Predictions of a model fitted to DFT for real and hypothetical materials.

With ML-r2SCAN, we obtain for BaSiRhO6 [P-31c] (at 300 K) a percentage contribution of tunneling to thermal conductivity of 4.6.
With ML-r2SCAN+rVV10, we obtain for CuGeKS3 [No. 17] (temperature: 300 K) a percentage contribution of tunneling to thermal conductivity of 14.1.
With ML-r2SCAN+rVV10, we obtain for indium(III) iodide [No. 148] (temperature: 300 K) a percentage contribution of tunneling to thermal conductivity of 10.7.
Calculations on K2Hf(IO3)6 [R-3] (at 300 K) with ML-r2SCAN yield a percentage contribution of tunneling to thermal conductivity of 30.6.